Estimated by a model fitted to DFT

Pm-3m HfIr3(111) on R-3c Cr2O3(0001)
functional: ML-r²SCAN+rVV10
remark: this method failed a lab check: work of separation
W_sep: 2.82 J m⁻²

Pd4S(100) on top of PtSi(011)
functional: ML-r²SCAN+rVV10
W_sep: 3.61 J m⁻²

SrPd2(111) on top of PaAs2(001)
functional: ML-r²SCAN+rVV10
W_sep: 1.75 J m⁻²

SrMg(100) on top of Tb(10-10)
functional: ML-r²SCAN+rVV10
W_sep: 1.83 J m⁻²

MgF2(100) on top of AgAlO2(10-10)
functional: ML-r²SCAN+rVV10
W_sep: 0.43 J m⁻²

Na2O(110)–Al(001) interface
functional: ML-r²SCAN+rVV10
remark: this method failed a lab check: a work of adhesion's change between two substrates
W_sep: 1.52 J m⁻²

Pm-3m HfRu(110) on Pnma SnSe(100)
functional: ML-r²SCAN+rVV10
remark: this method failed a lab check: work of separation
W_sep: 1.95 J m⁻²

Be(0001) on top of TiO2(110) [P42/mnm]
functional: ML-r²SCAN+rVV10
remark: this method failed a lab check: work of separation
W_sep: 1.28 J m⁻²

Ca4As2O(101) on top of SrF2(110)
functional: ML-r²SCAN+rVV10
W_sep: 0.73 J m⁻²

Cmcm Fe3Al2Si4(001) on P4/nmm HfSiS(001)
functional: ML-r²SCAN+rVV10
W_sep: 1.42 J m⁻²

BaAgSb(10-12) on top of PbBr2(101)
functional: ML-r²SCAN+rVV10
W_sep: 0.85 J m⁻²

GaP(110) on top of Dy2O3(110)
functional: ML-r²SCAN+rVV10
W_sep: 1.41 J m⁻²